Surrogate-model predictions

Crystal & Functional & Separation work [J m⁻²] \\
\hline
P-3m1 SiTe2(10-10) on I41/amd Sn(100) & ML-predicted r²SCAN+rVV10 & 0.4 \\